# Neural-network predictions for possibly hypothetical materials (not calculations)

When the In0.3125Al0.6875As0.125Sb0.875/InAs interface, coherently strained to (001)-oriented InP is calculated with ML-HSE06+SOC (remark: this method failed a lab check), the hole barrier from the first layer into the second is 0.49 eV.
We ran ML-r2SCAN+rVV10 on orthorhombic Tl4SrSe7 (space group Pmn2_1) and found that its static permittivity is 22.3.
We ran ML-r2SCAN+rVV10 on hexagonal LiSr4SbS3 (space group P6_3/mmc) and found that its mean electron mass is 0.49 electron masses.
We ran ML-RPBE on the (21-30) face of hexagonal magnesium selenide (MgSe) (space group P6_3/mmc) and found that its adsorption energy of N by RPBE is 2.02 eV.
We ran ML-r2SCAN+rVV10 on hexagonal AgCuIn2S4 (space group P6_3/m) (remark: without LO-TO splitting) and found that its top optical phonon is 340 cm⁻¹.
When the Ca0.5Pb0.5Hf0.25Sn0.75O3/PbTiO3 interface, coherently strained to (001)-oriented SrTiO3 is calculated with an ML model of a dielectric-dependent hybrid+SOC (remark: this method failed a lab check), the hole barrier from the first layer into the second is -0.28 eV.
When In0.5Al0.5As0.5625P0.4375/Cd0.5625Mg0.4375S on InP(001) is calculated with ML-HSE06+SOC (remark: this method failed a lab check), the electron barrier from the first layer into the second is -0.28 eV.
We ran ML-r2SCAN+rVV10 on monoclinic Mg3ZnSb6I2 (space group C2/c) and found that its estimated band gap is 1.22 eV.
We ran ML-r2SCAN+rVV10 with HSE06 band edges on Pn-3m SiC2N4(100) on P-3m1 CaZn2As2(0001) and found that its valence offset (film less substrate) is -2.40 eV.
When Au solute in Al at 400 K is calculated with ML-r2SCAN, the free energy of segregation to grain boundaries is -0.47 eV.
We ran ML-r2SCAN+rVV10 on the Cu3Au(111)–Hf-terminated SrHfO3(010) interface (remark: this method failed a lab check) and found that its work of separation is 1.14 J/m².
We ran ML-HSE06 on Va_{Ba} in orthorhombic RbBaVSe4 (space group Pnma) (remark: further charges may be stable) and found that its transition level above valence band (0/-1) is 0.55 eV.